Estimated by a model fitted to DFT

ML-estimated HSE06 run on hexagonal La2O3, single Ti atom replacing La immediately neighbouring a single Y atom replacing La finished: neutral-state association energy = 0.1 eV